Approximate values: calculated results with some random noise added.

As for a crystalline Mo3WC4 gate on amorphous HfSiO4, with 4.5 interfacial O atoms per nm² (remark: a learned potential made the glass), the unrelaxed work of adhesion with approximate r²SCAN comes out at about 1.3 J/m^2.
Density functional theory with approximate r²SCAN puts the unrelaxed work of adhesion for crystalline Mo3Hf on amorphous HfSiO4 with 4.5 O/nm² between them (remark: a learned potential made the glass) at 1.9 J/m^2.
In the case of a crystalline Ta3Ni gate on amorphous ZrO2, with 4.5 interfacial O atoms per nm² (remark: a learned potential made the glass), the unrelaxed work of adhesion from approximate r²SCAN is 3.61 J/m^2.
What does approximate r²SCAN give for the unrelaxed work of adhesion of a largely disordered CaMg gate on amorphous HfO2 (remark: a learned potential made the glass)? 2.8 J/m^2.
What does approximate r²SCAN give for the unrelaxed work of adhesion of a Zr3Pt gate on amorphous Al2O3 (remark: a learned potential made the glass)? about 3.19 J/m^2.
In the case of monolayer WSi2N4/Cd (10-10), the rigid work of separation from approximate r2SCAN+rVV10 is 0.7 J/m^2.
With the approximate r²SCAN functional, the unrelaxed work of adhesion for a Sr3Ta gate on amorphous HfO2 (remark: a learned potential made the glass) works out to about 3.26 J/m^2.
With approximate r²SCAN, the unrelaxed work of adhesion for a Bi3Mn gate on amorphous ZrO2 (remark: a learned potential made the glass) is about 0.31 J/m^2.
Using approximate r²SCAN, we find that the unrelaxed work of adhesion for a crystalline TaAlC2 gate on amorphous HfSiO4, with 7 interfacial O atoms per nm² (remark: a learned potential made the glass) is about 1.4 J/m^2.
Based on approximate r2SCAN+rVV10, the rigid work of separation for monolayer GeSe/Ti (11-20) (remark: the sheet didn't stay whole) is estimated at 6.33 J/m^2.
In the case of an In gate on amorphous HfSiO4 (remark: a learned potential made the glass), the unrelaxed work of adhesion from approximate r²SCAN is about 0.3 J/m^2.
If you need the rigid work of separation for monolayer WSi2N4/As (0001), approximate r2SCAN+rVV10 gives about 0.72 J/m^2.
